ML-r2SCAN+rVV10 gives RbCuSe in Cmcm a predicted band gap of 1.71 eV.